ML-DFT-r2SCAN gives the (105) surface of Pt4CuAl3 [I4/mmm] an electron work function of 4.82 eV.